Approximate values from a learned model for possibly hypothetical materials (not first-principles results)

We ran ML-HSE on CsNaY₂S₄ (space group #63) and found that its predicted bandgap is 2.9 eV. When Ce2ThBe12N12 (space group P-4m2) is calculated with ML-HSE, the predicted bandgap is 1.9 eV. When Sr₂₄Ta₈O₄₃ (space group #1) is calculated with ML-HSE, the predicted bandgap is 1.2 eV. When filled skutterudite ThOs₄P₁₂ is calculated with ML-HSE, the predicted bandgap is 0.7 eV. When Sc₂Th₅S₈ (space group #71) is calculated with ML-HSE, the predicted bandgap is 0.0 eV. When Te₃Ru₂Se₃S₆ (space group #4) is calculated with ML-HSE, the predicted bandgap is 1.3 eV. When Ba2Na2SiAg2GeO8 (space group I-4) is calculated with ML-HSE, the predicted bandgap is 3.0 eV. When Mn₂VCrCuO₇ (space group #2) is calculated with ML-HSE, the predicted bandgap is 1.7 eV. We ran ML-HSE on Cs2BaZn5InF19 (space group P4mm) and found that its predicted bandgap is 0.0 eV. We ran ML-HSE on Cu₃Mg₃Te₂O₁₂ (space group #146) and found that its predicted bandgap is 3.6 eV. When elpasolite Rb₂NaSmF₆ is calculated with ML-HSE (remark: 4f levels left out), the predicted bandgap is 8.8 eV. We ran ML-HSE on SrH₂Te₂O₈ (space group #1) and found that its predicted bandgap is 3.9 eV. We ran ML-DD-r²SCANH on Ra₃Sc₄O₉ (space group #17) and found that its predicted bandgap is 5.7 eV. When Ni₆Po₂Cl₉O₃ (space group #8) is calculated with an ML model of an optimally tuned hybrid with spin-orbit coupling, the predicted bandgap is 2.1 eV. When MnSnTeSe₂ (space group #14) is calculated with ML-GW (G₀W₀@r²SCAN), the predicted bandgap is 0.6 eV. When KAu(ClO₃)₄ (space group #5) is calculated with ML-HSE, the predicted bandgap is 3.5 eV.